Values estimated by a neural network for known or invented materials:

Al0.8125Ga0.1875As0.625P0.375/InP heterojunction, pseudomorphic on GaSb(001)
functional: ML-HSE06 + SOC
remark: this method failed a lab check
conduction band lineup (InP measured from Al0.8125Ga0.1875As0.625P0.375): -0.18 eV

a-SiO2/a-HfO2 interface with Ce–Ta oxide interlayer (cation ratio 75:25)
functional: ML-r²SCAN
remark: a learned potential made the glass; this method failed a lab check; the HfO2 is largely crystalline
Vth change: -0.473 V

(111)-oriented MgCrF5 surface (P212121)
functional: ML-r²SCAN+U
ionization energy: 7.44 eV

La (P63/mmc), dilute limit of Pd doping
functional: ML-r²SCAN
ΔH_sol (elemental solute reference): -0.85 eV

AlAs/CdSe on InAs(001)
functional: ML-HSE06 + SOC
remark: this method failed a lab check
valence band lineup (AlAs measured from CdSe): 0.66 eV

(110)-oriented AlP surface (Fm-3m), from the bulk band edges
functional: ML-r²SCAN
ionization energy: 5.34 eV

rhombohedral CaCO3(10-14) covered by D0a Cu3Al(001)
functional: ML-r²SCAN+rVV10 with HSE06 band edges
remark: this method failed a lab check
n-SBH: 3.27 eV

C12H20S6 (I41/a)
functional: ML-r²SCAN+rVV10
predicted electronic band gap: 3.78 eV

CdW on amorphous HfO2
functional: ML-r²SCAN
remark: a learned potential made the glass; this method failed a lab check
effective work function of the metal on the dielectric: 3.81 eV

Tl2CS3 (C2/c)
functional: ML-r²SCAN+rVV10
remark: without LO-TO splitting
highest-frequency Γ mode without LO–TO splitting: 913 cm⁻¹

interface between TiN(001) and RuO2(100)
functional: ML-r²SCAN+rVV10
remark: this method failed a lab check
work of separation: 2.67 J/m²

Ir(111) on MgF2(110) (rutile structure)
functional: ML-r²SCAN+rVV10 with HSE06 band edges
n-SBH: 3.59 eV

Gd2Ru2In (P4/mbm)
functional: ML-r²SCAN
ωp: 3.10 eV

cubic Sc3InN(100) grown on orthorhombic LaOS(111)
functional: ML-r²SCAN+rVV10
remark: this method failed a lab check
work of separation: 2.39 J/m²

Sc5Ba2Ta3Os10 (C2/m), (001) surface
functional: ML-r²SCAN
work function: 2.32 eV

SrCoO(AsO4) (P-1)
functional: ML-r²SCAN+U
E_f: -1.97 eV/atom

Ag2SiSeS2 (Imm2)
functional: ML-r²SCAN+rVV10
effective mass of a hole (m*h): 0.84 m₀

Rh(111)/single-layer ZrSe3 contact
functional: ML-r²SCAN+rVV10
unrelaxed interfacial cleavage energy: 2.16 J/m²

Cd3Mo on top of amorphous ZrO2
functional: ML-r²SCAN
remark: a learned potential made the glass
work of separation with slabs frozen at the interface geometry: 0.68 J/m²

Ba3SrMn4Cu4Te12 (I4/mmm)
functional: ML-r²SCAN+rVV10
predicted electronic band gap: 0.00 eV

interface between AgMg(110) and BaF2(110)
functional: ML-r²SCAN+rVV10 with HSE06 band edges
n-SBH: 2.28 eV

Al3TlZn3N2O2F18 (P21/c), at 300 K
functional: ML-r²SCAN
isotopically pure lattice thermal conductivity: 1.32 W/m-K

PtGeO4 (P-1)
functional: ML-r²SCAN and HSE06
electronic part of the relative permittivity (εel): 5.37

SrHfO3/PbSn0.75Ti0.25O3 on La0.5Bi0.5Al0.5Sc0.5O3(001)
functional: an ML model of a dielectric-dependent hybrid + SOC
remark: this method failed a lab check
conduction band lineup (PbSn0.75Ti0.25O3 measured from SrHfO3): -1.88 eV

body-centered tetragonal In, dilute limit of Mo doping
functional: ML-r²SCAN
ΔH_sol (elemental solute reference): 2.15 eV

amorphous SiYAlON (26.1 at.% Si, 6.1 at.% Y, 3.6 at.% Al, 59.1 at.% O and 5.1 at.% N)
functional: an ML model of a learned potential
mass per unit volume: 2.84 g/cm^3

KYSnBr6 (P-31c)
functional: ML-r²SCAN+rVV10
effective mass of a hole (m*h): 6.7 m₀

BaMg8As2P4 (R-3m)
functional: ML-r²SCAN+rVV10
E_f: -0.90 eV/atom

interface between Au(001) and HfSi2(101)
functional: ML-r²SCAN+rVV10
remark: this method failed a lab check
work of separation: 2.74 J/m²

Ca2YbCu2O4Cl2 (I4/mmm)
functional: ML-r²SCAN+rVV10
E_f: -2.40 eV/atom

interface between RuAl(110) and GaPO4(01−12)
functional: ML-r²SCAN+rVV10
remark: this method failed a lab check
work of separation: 1.22 J/m²

Al0.9375Ga0.0625As0.375Sb0.625/In0.6875Al0.0625Ga0.25As0.75Sb0.25 heterojunction, pseudomorphic on GaSb(001)
functional: ML-HSE06 + SOC
remark: this method failed a lab check
conduction band lineup (In0.6875Al0.0625Ga0.25As0.75Sb0.25 measured from Al0.9375Ga0.0625As0.375Sb0.625): -0.96 eV